Please note that all values here are machine-learned estimates of the indicated method's results, not actual calculations or measurements. Some random noise has been added.

For the dopant-decorated vacancy S2SiV in germanium (remark: all defects neutral), ML-predicted HSE06 gives the total cluster binding energy as 4.3 eV.
Going by ML-predicted HSE06, the binding energy (drop in energy from two distant neutral defects to one neutral pair) for the Ag-on-Al substitution next to a vacancy on the Al sublattice in θ-Al2O3 should be 1.6 eV.
Entry for one Sc atom in place of a host Si atom adjacent to vanadium occupying one Si site in SiGe, ordered as zinc blende (the real alloy is random) (remark: all defects neutral): ML-predicted HSE06 defect-pair binding energy = 1.36 eV.
Result for the complex formed when a single Li interstitial joins the Be2V cluster in germanium, ML-predicted HSE06 level, attachment energy (one extra neutral interstitial joining a neutral cluster, positive if bound): about 1.54 eV.
Within the ML-predicted r2SCAN approximation, the interfacial work of separation (both surfaces relaxed, impurity retained by the one that binds it more strongly) for a film of Ru(0001) on HfO2(001) (baddeleyite structure) with 1.3e15 P atoms per square centimetre at the interface (remark: not checked against measurements) takes the value about 0.3 J/m².
For reference, the ML-predicted HSE06 pair stabilization energy (energy saved by combining two neutral defects into a neutral complex) for the nearest-neighbour pair of Cr occupying one Sn site and Si at a site normally held by O in SnO2 (P42/mnm) is 0.6 eV.
Modelling SiGe with interstitial Ni sitting right next to the Sr_Ge substitutional defect with ML-predicted HSE06, one finds that the pair binding energy (energy of the isolated neutral defects minus that of the neutral pair) is about 2.4 eV.
Question: For a pair of adjacent defects in ZnS (F-43m) comprising Br at a site normally held by S and interstitial Cu, what is the neutral-pair binding energy (positive when the pair is more stable than its separate neutral parts) in ML-predicted HSE06? Answer: 0.0 eV.
Our ML-predicted r2SCAN estimate of the segregation energy per atom (most stable interface position minus a position inside the semiconductor) for the Se-on-Si substitution at the buried interface of Sc5Si3-covered Si(111) (remark: an idealized interface) is -3.0 eV.
For the defect binding energy (pair and separate parts all uncharged, positive means bound) of As occupying one Te site in the first coordination shell of substitutional C on the Te site in ZnTe (F-43m), ML-predicted HSE06 yields 0.0 eV.
For a system consisting of an interstitial Al atom and Sc substituting for Si on neighbouring sites in α-quartz SiO2 (remark: all defects neutral), the ML-predicted HSE06 pairwise binding energy is 8.3 eV.
In the ML-predicted r2SCAN description of Te at a site normally held by Si located at the Si(111)/Zr boundary (remark: an idealized interface), the interface segregation energy (lowest-energy interface site minus semiconductor bulk site) is about -1.63 eV.
Question: For a complex of As at a site normally held by N and the Ta_B substitutional defect at nearest-neighbour separation in bulk hexagonal BN, what is the binding energy (energy released when two neutral defects form a neutral pair) in ML-predicted HSE06? Answer: 1.2 eV.
The relaxed separation energy per unit area for β-YF3-type YF3(010) covered first with 4.8e14 atoms/cm² of N and then with Nb(110) (remark: not checked against measurements), according to ML-predicted r2SCAN, is about 0.8 J/m2.
If you need the relaxed separation work (lower of the values for leaving the impurity on the film or on the substrate) for a layer of Pb(001) on a substrate of B-ended NbB2(0001) (aluminium diboride structure) with Cl at an areal density of 4.0 nm^-2 sandwiched between them (remark: not checked against measurements), ML-predicted r2SCAN gives 0.46 J/m2.
